ML estimates (not simulated directly):

Pb₃V₂O₈ (lead(II) orthovanadate) (#5); ML-hybrid DFT (HSE06); static dielectric constant 33.1
O8 Sr1 V2 Zr1 (#119); ML-DFT (r2SCAN); static dielectric constant 16.4
La2H4Se (R-3m); ML-DFT (r2SCAN); static dielectric constant 16.1
As3 O16 P1 Ta4 (#4); ML-r2SCAN+U and HSE06; static dielectric constant 16.2
Cl6 Pt1 Sr1 Zn1 (#2); ML-r2SCAN and r2SCAN+rVV10; static dielectric constant 5.66
Ba7 C6 Ca1 Hf12 N20 O15 Sr1 (#1); ML-PBE0; static dielectric constant 16.3
RuSe2 (Pnnm); ML-r2SCANh; static dielectric constant 18.9
Ge1 O6 Sr4 (#167); ML-DFT (r2SCAN); static dielectric constant 15.7
Al1 B13 Ba14 Mn2 O39 (#148); ML-r2SCAN+U and HSE06; static dielectric constant 11.7
Li3Mg2Al3Ru4Se16 (P-1); ML-r2SCAN and r2SCAN+rVV10; static dielectric constant 15.3
SrWO3F2 (Cmcm); ML-r2SCAN+U and HSE06; static dielectric constant 13.6
Na2ZnTi3O8 (P21); ML-DFT (r2SCAN); static dielectric constant 29.8
F4 N2 Re1 (#12); ML-r2SCAN+U+rVV10 and HSE06; static dielectric constant 4.22
Li2W2O7 (P-1); ML-DFT (r2SCAN); static dielectric constant 9.2
MgBaO2 (R-3m); ML-r2SCAN+U and HSE06; static dielectric constant 25.7
Ba2 H1 O3 Pu1 Se3 (#12); ML-r2SCAN+U and HSE06; static dielectric constant 13.4